| Formula | Space group | Method | Remark | Result |
|---|---|---|---|---|
| Pt2VAl | P4/mmm | ML-r2SCAN meta-GGA | - | unscreened plasma frequency 3.40 eV |
| fcc Pt (110)/trigonal CaMg₂N₂ (101̄1) interface | - | ML-r²SCAN+rVV10 with HSE06 band edges | this method failed a lab check | ΦBn 2.08 eV |
| MnSrSeO₆ | P312, trigonal | ML-r²SCAN+U | without LO-TO splitting | highest optical phonon frequency at Γ 705 cm⁻¹ |
| 1L MoTe₂/amorphous Mg₀.₇Ti₀.₃O₁.₁₁N₀.₁₂ interface | - | ML-r²SCAN with hybrid band edges | a learned potential made the glass; this method failed a lab check | band offset CBM(Mg₀.₇Ti₀.₃O₁.₁₁N₀.₁₂) − CBM(MoTe₂) 2.09 eV |